Ba2FeF6(1 3 1) (Cmce)
functional: ML-r2SCAN+U+rVV10
ionization potential: 4.57 eV

Sr2TiO4 (I4/mmm), (114) surface
functional: ML-r2SCAN meta-GGA
ionization potential: 4.85 eV

copper germanate(0001) (R-3)
functional: ML-r2SCAN+rVV10
ionization potential: 6.57 eV

CaIn2Se4(0001) (R-3m)
functional: ML-r2SCAN+rVV10
ionization potential: 5.46 eV

SrBiO2Br(0 1 0) (Cmcm)
functional: ML-r2SCAN+rVV10
ionization potential: 6.38 eV

Cd7GaSnP17(0 0 1) (P-1)
functional: ML-r2SCAN meta-GGA
ionization potential: 4.83 eV

Ce4Si2O7Se3(0 0 1) (I41/amd)
functional: ML-r2SCAN meta-GGA
ionization potential: 4.56 eV

Hg4Zn3BeSe8(1 1 0) (P1)
functional: ML-r2SCAN meta-GGA
ionization potential: 5.80 eV

RaCu2S2 (I4/mmm), (001) surface
functional: ML-r2SCAN meta-GGA
ionization potential: 1.32 eV

YAgBi22Al8O48(1 0 0) (P1)
functional: ML-r2SCAN meta-GGA
ionization potential: 5.28 eV

Gd4Ti2O7Se3(11-20) (R3)
functional: ML-r2SCAN meta-GGA
ionization potential: 5.27 eV

ZnInGeAs3(1 1 6) (I-42d)
functional: ML-r2SCAN+rVV10
ionization potential: 5.11 eV

NaTh2RbSb2O2 (P-4m2), (112) surface
functional: ML-r2SCAN meta-GGA
ionization potential: 3.16 eV

RbBiCl4(0 1 0) (Cmc21)
functional: ML-r2SCAN+rVV10
ionization potential: 6.95 eV

ScSb3Se6(0 0 1) (P21)
functional: ML-r2SCAN+rVV10
ionization potential: 5.59 eV

SnP4O12(1 1 0) (Pbcn)
functional: ML-r2SCAN meta-GGA
ionization potential: 8.49 eV